Surrogate-model predictions

NbAs2(20-1) (C2/m) deposited on CuAu3(100) (Pm-3m)
functional: surrogate r²SCAN+rVV10
work of separation: 2.27 J/m²

Co2Si(101) (Pnma) deposited on YB2(11-20) (P6/mmm)
functional: surrogate r²SCAN+rVV10
work of separation: 3.92 J/m²

P6/mmm SrAg5(0001) on Fm-3m AcH2(111)
functional: surrogate r²SCAN+rVV10
work of separation: 1.49 J/m²

MoB(001) (I41/amd) deposited on BaAg2(121) (Imma)
functional: surrogate r²SCAN+rVV10
work of separation: 1.96 J/m²

ZrTe(10-11) (P-6m2) deposited on CoPt(101) (P4/mmm)
functional: surrogate r²SCAN+rVV10
work of separation: 3.12 J/m²

TiSe2(0001) (P-3m1) deposited on WP2(010) (Cmc21)
functional: surrogate r²SCAN+rVV10
work of separation: 0.32 J/m²

Fd-3m LaRh2(110) on F-43m ScPtSb(110)
functional: surrogate r²SCAN+rVV10
remark: this method failed a lab check: work of separation
work of separation: 2.47 J/m²

TiN(100) (Fm-3m) deposited on Ru4Si3(001) (Pnma)
functional: surrogate r²SCAN+rVV10
work of separation: 2.31 J/m²

VB2(10-12) (P6/mmm) deposited on NdMg2(110) (Fd-3m)
functional: surrogate r²SCAN+rVV10
work of separation: 3.28 J/m²

Ag2O(100) (Pn-3m) deposited on CsBr(110) (Pm-3m)
functional: surrogate r²SCAN+rVV10
work of separation: 0.75 J/m²

Zr2Se(110) (Pnnm) deposited on Fe3Al2Si4(010) (Cmcm)
functional: surrogate r²SCAN+rVV10
work of separation: 3.47 J/m²

AuZn(110) (Pm-3m) deposited on SrGa4(112) (I4/mmm)
functional: surrogate r²SCAN+rVV10
work of separation: 1.73 J/m²

BaCl2(001) (Pnma) deposited on BaCu2S2(001) (Pnma)
functional: surrogate r²SCAN+rVV10
work of separation: 0.61 J/m²

BaSnO3(100) (Pm-3m) deposited on CaAgAs(10-10) (P-62m)
functional: surrogate r²SCAN+rVV10
work of separation: 2.37 J/m²

La(100) (Fm-3m) deposited on TaGe2(10-11) (P6222)
functional: surrogate r²SCAN+rVV10
work of separation: 3.11 J/m²

I4/m Ta4N5(001) on P-62m Pd2Ge(10-10)
functional: surrogate r²SCAN+rVV10
work of separation: 2.32 J/m²